A fitted model's guesses for materials that may not exist.

Compound; Space group; Case; Functional; Vacuum work function [eV]
Co₅Pt intermetallic; R3̄m, No. 166; (0001) face; ML-r²SCAN; 4.9